Rough figures, taken from calculations and perturbed at random

| Crystal | Space group | System | Theory | Result |
|---|---|---|---|---|
| wurtzite AlN | - | calcium-beryllium pair (Ca_Al–Be_Al) | approximate HSE06 | E_bind ((Be_Al–Ca_Al)′′ formed from Be_Al′ + Ca_Al′, positive if bound) -0.47 eV |
| ZrHfO₄ | Pc | oxygen vacancy defect (v_O), an ordered alloy | approximate HSE06 | double acceptor level (2−/−) below E_c 0.87 eV |